Ba3Ca3Ga4S12 (P21/c), (111) surface; ML-r²SCAN; IP 5.05 eV